Machine-learning estimates, not calculations

P63/mmc Re(0001) on R-3m B13C2(01-15) by ML-predicted r2SCAN+rVV10 -> work of separation W_sep 4.69 J/m²
P63/mmc Nb4AlC3(0001) on P4/mmm MnPt(101) by ML-predicted r2SCAN+rVV10 -> work of separation W_sep 4.23 J/m²
In (001) (I4/mmm)/LaH2 (111) (Fm-3m) stack by ML-predicted r2SCAN+rVV10 -> work of separation W_sep 1.42 J/m²
ZrIr3 (100) (Pm-3m)/SrMg2Sb2 (0001) (P-3m1) stack by ML-predicted r2SCAN+rVV10 (remark: this method failed a lab check: work of separation) -> work of separation W_sep 2.91 J/m²
I41/amd Sn(100) on R-3m Al4C3(0001) by ML-predicted r2SCAN+rVV10 (remark: this method failed a lab check: work of separation) -> work of separation W_sep 0.7 J/m²
Fm-3m Co2FeSi(111) on Fm-3m ZrC(100) by ML-predicted r2SCAN+rVV10 -> work of separation W_sep 3.74 J/m²
Cu3VSe4 (110) (P-43m)/BaTiO3 (110) (P4mm) stack by ML-predicted r2SCAN+rVV10 -> work of separation W_sep 0.83 J/m²
V(110) on In2O3(0001) (corundum structure) by ML-predicted r2SCAN+rVV10 (remark: this method failed a lab check: a work of adhesion's change between two substrates) -> work of separation W_sep 4.58 J/m²
Ti6Ge5 (010) (Ibam)/RbTmO2 (10-14) (R-3m) stack by ML-predicted r2SCAN+rVV10 (remark: this method failed a lab check: work of separation) -> work of separation W_sep 1.42 J/m²
Nb2B3 (010) (Cmcm)/SrO (100) (Fm-3m) stack by ML-predicted r2SCAN+rVV10 (remark: this method failed a lab check: work of separation) -> work of separation W_sep 0.87 J/m²
YbIn (111) (Pm-3m)/La4Ti3O12 (0001) (R-3) stack by ML-predicted r2SCAN+rVV10 (remark: this method failed a lab check: work of separation) -> work of separation W_sep 1.81 J/m²
InTe (111) (Fm-3m)/SrGa2Te4 (010) (Cccm) stack by ML-predicted r2SCAN+rVV10 (remark: this method failed a lab check: work of separation) -> work of separation W_sep 0.53 J/m²
P6/mmm ScB2(10-11) on Pnnm OsSb2(110) by ML-predicted r2SCAN+rVV10 (remark: this method failed a lab check: work of separation) -> work of separation W_sep 2.28 J/m²
YTaO4 (001) (P2/c)/YCuO2 (10-10) (P63/mmc) stack by ML-predicted r2SCAN+rVV10 -> work of separation W_sep 1.21 J/m²
Ga2Te5 (101) (I4/m)/Ga2AsP (112) (P-4m2) [zincblende (110)] stack by ML-predicted r2SCAN+rVV10 -> work of separation W_sep 0.88 J/m²
BaAg5 (11-21) (P6/mmm)/MgGeN2 (010) (Pna21) stack by ML-predicted r2SCAN+rVV10 (remark: this method failed a lab check: work of separation) -> work of separation W_sep 1.3 J/m²
P63mc GaN(10-10) on P-31m CaSb2O6(10-12) by ML-predicted r2SCAN+rVV10 -> work of separation W_sep 1.77 J/m²
C (100) (Fd-3m)/Lu2O3 (100) (Ia-3) stack by ML-predicted r2SCAN+rVV10 -> work of separation W_sep 1.57 J/m²
SrMg (110) (Pm-3m)/TiO2 (112) (I41/amd) stack by ML-predicted r2SCAN+rVV10 (remark: this method failed a lab check: work of separation) -> work of separation W_sep 1.51 J/m²
P4132 Nb3Al2C(100) on Pm-3m Sc3InN(100) by ML-predicted r2SCAN+rVV10 -> work of separation W_sep 3.43 J/m²
Ni3Ge (110) (Pm-3m)/SiO2 (10-10) (P3221) stack by ML-predicted r2SCAN+rVV10 (remark: this method failed a lab check: work of separation) -> work of separation W_sep 2.53 J/m²
Pm-3m RuAl(111) on Fm-3m NiSi2(110) by ML-predicted r2SCAN+rVV10 -> work of separation W_sep 4.43 J/m²
Zr3AlN (021) (Cmcm)/TiGa3 (001) (I4/mmm) stack by ML-predicted r2SCAN+rVV10 -> work of separation W_sep 3.27 J/m²
Sr (10-10) (P63/mmc)/BeF2 (10-11) (P3121) stack by ML-predicted r2SCAN+rVV10 (remark: this method failed a lab check: work of separation) -> work of separation W_sep 0.87 J/m²
Co (110) (Fm-3m)/Y3Ge4 (001) (Cmcm) stack by ML-predicted r2SCAN+rVV10 -> work of separation W_sep 2.89 J/m²
I4/m Nb5Se4(110) on P42/mnm Ti2N(111) by ML-predicted r2SCAN+rVV10 -> work of separation W_sep 2.38 J/m²
Co2Si (100) (Pnma)/GeTe (11-20) (R3m) stack by ML-predicted r2SCAN+rVV10 (remark: this method failed a lab check: work of separation) -> work of separation W_sep 2.87 J/m²
GeTe (100) (Fm-3m)/TiO2 (100) (P42/mnm) stack by ML-predicted r2SCAN+rVV10 -> work of separation W_sep 0.29 J/m²
NbN (10-10) (P-6m2)/LuIr2 (110) (Fd-3m) stack by ML-predicted r2SCAN+rVV10 -> work of separation W_sep 3.02 J/m²
ZrN (100) (Fm-3m)/Zr3Al3C5 (0001) (P63/mmc) stack by ML-predicted r2SCAN+rVV10 -> work of separation W_sep 1.92 J/m²
Co (0001) (P63/mmc)/Cr3Si (100) (Pm-3n) stack by ML-predicted r2SCAN+rVV10 -> work of separation W_sep 4.78 J/m²
MgO (110)–Rh (001) interface by ML-predicted r2SCAN+rVV10 (remark: this method failed a lab check: a work of adhesion's change between two substrates) -> work of separation W_sep 2.12 J/m²